Co2MnGe [Fm-3m], Co and Mn on each other's sites, charge: 0 by ML-r2SCAN → energy to exchange two nearby atoms 0.89 eV
orthorhombic ScMn6Al6 [No. 71], single Mn ↔ Al site swap, charge: 0 by ML-r2SCAN → energy to exchange two nearby atoms 0.76 eV